Surrogate-model predictions

formula & method & interfacial work of separation [J m-2] \\
\hline
Pnma LaGaO3(100) with a R3c BiFeO3(11-20) overlayer & ML-r2SCAN+rVV10 & 2.9 \\
Immm K2PtS2(011) with a Pbam Pb3O4(110) overlayer & ML-r2SCAN+rVV10 & 0.78 \\